Machine-learning estimates (not simulated directly):

We ran ML-r2SCAN+rVV10 on a-(Bi₂O₃)₀.₄₂₅(Nb₂O₅)₀.₂₄₂(TiO₂)₀.₃₃₃ (remark: a learned potential made the glass) and found that its ρ is 6.71 g/cm³.
When a-Sn₁₅Te₂₂Se₆₃ is calculated with ML-r2SCAN+rVV10 (remark: a learned potential made the glass), the ρ is 4.95 g/cm³.
We ran ML-r2SCAN+rVV10 on a-(HfO₂)₀.₆₈₂(Y₂O₃)₀.₁₃₆(TiO₂)₀.₁₈₂ (remark: a learned potential made the glass) and found that its ρ is 7.69 g/cm³.
We ran ML-r2SCAN+rVV10 on a-(La₂O₃)₀.₆₈(B₂O₃)₀.₃₂ (remark: a learned potential made the glass) and found that its ρ is 5.52 g/cm³.
We ran ML-r²SCAN on amorphous Ti56Zr30Co14 (remark: a learned potential made the glass) and found that its ρ is 5.78 g/cm³.
When a-As₁₁Se₅₉S₃₀ is calculated with ML-r2SCAN+rVV10 (remark: a learned potential made the glass), the ρ is 3.60 g/cm³.
When amorphous Ta95Mo5 oxide is calculated with ML-r2SCAN+rVV10 (remark: a learned potential made the glass), the ρ is 7.32 g/cm³.
When a-Zn₅Se₉₅ is calculated with ML-r2SCAN+rVV10 (remark: a learned potential made the glass), the ρ is 4.24 g/cm³.
When Co₇₁Ta₁₂P₁₇ metallic glass is calculated with ML-r²SCAN (remark: a learned potential made the glass), the ρ is 9.89 g/cm³.
When amorphous Co80Hf17B3 is calculated with ML-r²SCAN (remark: a learned potential made the glass), the ρ is 10.48 g/cm³.
When a-(TeO₂)₀.₅₇₁(B₂O₃)₀.₂₇₉(Na₂O)₀.₁₅ is calculated with ML-r2SCAN+rVV10 (remark: a learned potential made the glass), the ρ is 4.08 g/cm³.
We ran ML-r2SCAN+rVV10 on amorphous Ge66In19Te15 (remark: a learned potential made the glass) and found that its ρ is 5.71 g/cm³.